## InGaSb (In fraction 0.5625)/InAlSb (In fraction 0.75) on a (001) In₀.₅₆₂₅Al₀.₄₃₇₅Sb substrate
ML-HSE06+SOC results
remark: this method failed a lab check
conduction-band offset (In₀.₇₅Al₀.₂₅Sb minus In₀.₅₆₂₅Ga₀.₄₃₇₅Sb): 0.33 eV

## Ta₃Ti₃N (Fd-3m)
ML-r2SCAN results
plasma frequency: 2.01 eV

## amorphous As53La47 oxynitride with 27% N
an ML model of a learned potential results
mass density (ρ): 5.30 g/cm^3

## arsenene monolayer supported on Zr(0001)
ML-r2SCAN+rVV10 results
Wad (unrelaxed): 4.05 J/m2

## Rh(001) bonded to ThO₂(110)
ML-r2SCAN+rVV10 with HSE06 band edges results
Schottky barrier to the conduction band: 3.28 eV

## Al(111) bonded to BaO-ended BaSnO₃(001)
ML-r2SCAN+rVV10 with HSE06 band edges results
Schottky barrier to the conduction band: -0.69 eV

## TaMgLaCaO₆ (Pc), F at the O position
ML-r2SCAN with HSE06 band edges results
remark: further charges may be stable
(+/0) thermodynamic transition level above the valence band edge: 5.03 eV

## Cu₂LaKF₈ (I422)
ML-r2SCAN+U results
estimated Eg: 3.59 eV

## InGa₂Ta₂ (C2/c)
ML-r2SCAN results
estimated Eg: 0.00 eV

## PaRbOSe₂ (P2₁/m)
ML-r2SCAN+rVV10 results
effective hole mass: 2.75 m_0

## Fe₉Al₃Sr₁₆Ge₄ (R-3)
ML-r2SCAN results
elastic shear modulus: 18.5 GPa

## PrK₆SeBr₂Cl₅ (R3m), temp. 300 K
ML-r2SCAN+rVV10 results
isotopically pure κph: 0.84 W/m·K

## BaPtAgZn2 (Immm)
ML-r2SCAN results
estimated Eg: 0.00 eV

## SnSeS (P3m1), Sb at the Sn position
ML-HSE06 results
remark: further charges may be stable
(+/0) thermodynamic transition level above the valence band edge: 1.05 eV

## CuTcF7 (C2/c)
ML-r2SCAN+rVV10 results
CBM effective mass: 10.2 m_0

## PbHfO₃/KNbO₃ on a (001) Ba₀.₅Pb₀.₅TiO₃ substrate
an ML model of a dielectric-dependent hybrid+SOC results
remark: this method failed a lab check
conduction-band offset (KNbO₃ minus PbHfO₃): -0.97 eV

## SnNiLa₂S₆ (P2₁/c)
ML-r2SCAN+rVV10 results
E_form: -1.51 eV atom⁻¹

## InZn₄K₇Se₈ (Pm)
ML-r2SCAN, without spin-orbit coupling, averaged at 300 K, over all directions results
direction-averaged hole mass: 1.86 m_0

## amorphous Sb90Ta10 oxide
an ML model of a learned potential results
mass density (ρ): 4.67 g/cm^3

## HgNi₇Ga₁₆Se₁₆S₁₆ (P-1), (01-1) face
ML-r2SCAN+rVV10 results
ionization energy: 5.54 eV

## YCsSeS (P2₁/m), (001) face
ML-r2SCAN results
ionization energy: 1.87 eV

## GaIn₃Al₁₂Li (Cmcm)
ML-r2SCAN results
plasma frequency: 6.93 eV

## TaTiZrRbSe₂S₂ (R3m), (0001) face
ML-RPBE results
RPBE adsorption energy of OH: -0.87 eV

## InSbSe (P-3m1)
ML-r2SCAN+rVV10 results
bulk modulus B: 25.2 GPa

## Ag₃Pd₆Te (C2/m)
ML-r2SCAN results
estimated Eg: 0.00 eV

## Al₂Pt₅Hf (I4/mmm), (116) face
ML-r2SCAN results
E_surf: 1.81 J/m2

## ZnPt₆Fe (P4/mmm)
ML-r2SCAN results
plasma frequency: 5.18 eV

## Al₄SiO₈ (C2/m), N at the O position
ML-HSE06 results
remark: further charges may be stable
(0/-) thermodynamic transition level above the valence band edge: 2.14 eV

## KTlSe (P21/m)
ML-HSE06 results
estimated Eg: 1.96 eV

## Pd₅B₂/Si(111) contact
ML-r2SCAN with HSE06 band edges results
remark: this method failed a lab check
Schottky barrier to the conduction band: 0.62 eV

## lutetium orthovanadate (I4₁/amd), H interstitial defect, defect formation energy minimized over growth conditions
ML-r2SCAN with HSE06 band edges results
remark: further charges may be stable
defect formation energy at mid-gap: 0.19 eV

## β-Al₀.₂₅In₀.₂₅Ga₁.₅O₃/β-AlIn₀.₂₅Ga₀.₇₅O₃ on a (−201) β-Al₁.₅Ga₀.₅O₃ substrate
an ML model of a dielectric-dependent hybrid+SOC results
remark: this method failed a lab check
conduction-band offset (β-AlIn₀.₂₅Ga₀.₇₅O₃ minus β-Al₀.₂₅In₀.₂₅Ga₁.₅O₃): 0.56 eV